| Compound | Symmetry | Theory | Result |
|---|---|---|---|
| Ho2FeMnSe6 | No. 148 | ML-r2SCAN+U | hydrostatic bulk modulus 60 GPa |
| Ga3RhB8 | P3m1 | ML-DFT (r2SCAN) | absorption of a small sphere in water (400 to 700 nm) 11.5 μm²/μm³ |
| RbNaNbF6 | No. 163 | ML-r2SCAN shifted to the HSE06 gap | direct absorption at 589 nm 0.1 per μm |
| Ti12Te19Mo | No. 25 | ML-r2SCAN+rVV10 | transverse sound speed 2.23 km/s |